Surrogate-model predictions

We ran surrogate r2SCAN on Sc migration by the interstitial mechanism in Ga2O3 (C2/m) (β-phase, charge +3) and found that its kinetic barrier to long-range diffusion is 0.89 eV.
We ran surrogate HSE06 on the nearest-neighbour pair of N at an interstitial site and Hf at a site normally held by Si in α-quartz SiO2 and found that its fixed-charge binding energy (q = +1) is 0.46 eV.
When the B_C-Be_i complex in C (Fd-3m) is calculated with ML-HSE06 (remark: shallow levels aren't counted), the 0/-1 thermodynamic level (from VBM) is 4.83 eV.
When N migration by the vacancy mechanism in GeO2 (P42/mnm) (rutile, on O's site, paired with a vacancy of O, charge -1) is calculated with surrogate r2SCAN, the migration barrier is 4.24 eV.
We ran estimated HSE06 on a complex of As at a Be site and a Cu atom at an interstitial site in wurtzite BeO (P63mc) and found that its binding energy (attraction positive) for As_Be(-1) + Cu_i(-1) → As_Be–Cu_i(-2) is 2.15 eV.
We ran estimated HSE06 on Cl at a site normally held by S and Zr substituting for W side by side in bulk 2H-WS2 (remark: shallow levels aren't counted) and found that its 0/-1 level relative to the VBM is 0.08 eV.
When a complex of Fe substituting for Al and the F-on-O substitution at nearest-neighbour separation in alpha-Al2O3 (R-3c) is calculated with ML-HSE06 (remark: shallow levels aren't counted), the E(-1/-2) − E_VBM is 7.58 eV.
When the first-neighbour pair formed by substitutional Fe on the C site and Sc occupying one C site in 3C-SiC (F-43m) is calculated with ML-predicted HSE06, the energy released by the reaction Fe_C(+2) + Sc_C(+1) → Fe_C–Sc_C(+3) is 0.4 eV.